# A fitted model's guesses for real and hypothetical materials (not simulated directly)

| Crystal | Theory | Remark | Electron barrier [eV] |
|---|---|---|---|
| R-3m Bi(0001) on Pm-3m KTaO3(110) | ML-r2SCAN+rVV10 with HSE06 band edges | this method failed a lab check | 0.01 |